# Machine-learning estimates for materials that may not exist

Crystal, Symmetry, Theory, Remark, Logarithmic volume derivative of the magnetic moment
monoclinic Ru-Pd-Au compound Ru2Pd6Au, "C2/m, monoclinic", ML-r2SCAN meta-GGA, -, 1.78
monoclinic yttrium iridium oxide (Y3IrO7), "P21/m, monoclinic", ML-r2SCAN meta-GGA, -, 0.19
hexagonal aluminum ruthenium antimonide (Al6RuSb2), "P-62m, hexagonal", ML-r2SCAN meta-GGA, -, 2.18
orthorhombic Zn-Ni-Pd compound Zn36NiPd3, "Pmmn, orthorhombic", ML-r2SCAN meta-GGA, -, 2.71
triclinic Mg7FeGe4O16, "P-1, triclinic", ML-r²SCAN+U, -, -0.01
orthorhombic gadolinium iridium oxide (GdIrO3), "Pnma, orthorhombic", ML-r2SCAN meta-GGA, -, -0.05
monoclinic Tm3Nb2Fe4Ag3O17, "Cm, monoclinic", ML-r²SCAN+U, 4f moments left out, 0.08
monoclinic barium cobalt rhenium oxide (Ba2CoReO6), "P21/c, monoclinic", ML-r²SCAN+U, -, 0.11
Hf4FeZn3, P4/mmm, ML-r2SCAN meta-GGA, -, 2.47
tetragonal Fe-Co-Y-Pd compound FeCo2YPd, "P4/mmm, tetragonal", ML-r2SCAN meta-GGA, -, 0.62
Ti8Cu3Zn, P4/mmm, ML-r2SCAN meta-GGA, -, 3.14
monoclinic silver iron tantalum oxide (Ag3FeTa2O8), "C2/c, monoclinic", ML-r²SCAN+U, -, 0.00